Estimates, from a fitted model

ML-estimated heat conductivity [W/m·K]
K1 O6 Y3 Zn1 (P1̄): 2.30
Ca1 Ga1 O1 P1 (P6₃mc): 7.1
Co3 Rb1 Te5: 3.47
In1 Pd3 Se4: 5.5
Ga5 O12 Tm3: 7.0
As2 Mn1 Pt1 Se8: 2.16
Al8 Fe4 Tm1 (I4/mmm): 16.0
Au1 F5 Zn1 (P1̄): 1.88
Zr1.12Pt0.196Ir0.784As0.9: 2.92
Ca1.004Mg0.982Fe0.011Ti0.0001Mn0.0029C2O6: 5.7
In₀.₂Nd₀.₈TaO₄: 1.81
Cr2 O11 V2: 3.41
P4 Pt1 Si3: 10.3
Cs₀.₈K₀.₂O₁.₈₇: 0.78
Lu3 Ni3 Sb5 Sn2: 15.4
LiY₀.₈₁Lu₀.₁₉F₄: 4.53
Eu1 I1 (F4̄3m): 1.22
Pd₀.₇Pt₀.₃S₂: 35.9
Be14Si3O20: 14.9
Cd2 Ge2 Mg3 P6: 2.87
B2 Br5: 1.91
BGe0.15P0.85: 84
Dy3 Ga5 O14 Zn2: 4.42
iodine monofluoride: 1.21
LaMo6S8: 2.15
Al10 Dy6 Lu2 O30 W1: 3.72
Au1 Hf1 Rh1: 15.9
Ag3 As5 Ca3 Cd1 Ge1: 0.91
Co1 Sb1 Yb1: 3.90
Rb4PbF6: 0.64
Bi3 Gd1 Li10 O17 W2: 1.16
In1 Li1 Pb1 S3: 0.85